Learned estimates of DFT results (not calculations).

We ran ML-LDA on SrAlIrPt₃ (I4̄2m) and found that its rigidity modulus is 73 GPa.

When a Tb-for-Pb substitution in TiPb4O6 (Cc, No. 9) is calculated with an ML model of the study of a defect (r2SCAN, against HSE06's band edges, with one trapped carrier's self-interaction removed) (remark: further charges may be stable), the mid-gap defect formation energy in the most favourable chemical-potential limit is 0.62 eV.

We ran ML-r2SCAN+rVV10 on a neutral vacant selenium site (Va_Se) in BeZn₃Se₄ (P4̄m2) (Se-rich) and found that its formation enthalpy is 3.74 eV.

When amorphous Ta₀.₅Ti₀.₂₁Ba₀.₂Ge₀.₀₉O₂.₀₅ is calculated with ML-r2SCAN+rVV10 (remark: a learned potential made the glass), the Young's modulus (Y) is 77 GPa.

We ran ML-r2SCAN+rVV10 on K₂Hg₃Sn₂S₈ (P2₁/c) and found that its formation energy from the elements is -0.64 eV atom⁻¹.

We ran ML-r²SCAN on Pb₂HgO₂(SO₄) (P1̄) and found that its r2SCAN electronic dielectric constant is 4.07.

We ran ML-r2SCAN+rVV10 on amorphous Sr68Si10Sn5S17 (remark: a learned potential made the glass) and found that its Young's modulus (Y) is 25.9 GPa.

We ran ML-RPBE on the Y₂RuCuC(105) surface (P4/mmm) and found that its RPBE-calculated oxygen adsorption energy ΔE_O* is -2.10 eV.